ML-r²SCAN with HSE06 band edges predicts that Be on ZnO(10-10) (remark: this method failed a lab check) has an n-SBH of -0.36 eV.
ML-HSE06 + SOC gives the In<sub>x</sub>Ga<sub>1−x</sub>P (x = 0.5)/In<sub>x</sub>Al<sub>1−x</sub>As (x = 0.0625) heterojunction (substrate: GaAs(001)) (remark: this method failed a lab check) a band offset CBM(second layer) − CBM(first layer) of -0.02 eV.